Machine-learning estimates, not calculations

Formula	Method	Remark	Work of separation [J/m²]
Pm-3n Nb3Te(100) on Pm-3m SrHg(100)	ML-estimated r2SCAN+rVV10	-	2.1
P63/mcm Hf5Si3(10-11) on Fd-3m MgAl2O4(110)	ML-estimated r2SCAN+rVV10	this method failed a lab check: work of separation	1.6
B3 BeTe(110)/tetragonal ZnSnP₂(110) stack	ML-estimated r2SCAN+rVV10	-	1.5
face-centered cubic Al(110)/tetragonal MoO₂(100) stack	ML-estimated r2SCAN+rVV10	-	1.9
monoclinic Ga₂O₃(100)/cubic TiNiSn(100) stack	ML-estimated r2SCAN+rVV10	-	0.9
tetragonal Y₂BiO₂(001)/monoclinic Pt₃Si(110) stack	ML-estimated r2SCAN+rVV10	-	3.3
tetragonal CuAl₂(101)/3C-Ag(100) stack	ML-estimated r2SCAN+rVV10	-	2.2
cubic LaRh₂(110)/tetragonal MgF₂(100) stack	ML-estimated r2SCAN+rVV10	this method failed a lab check: work of separation	0.9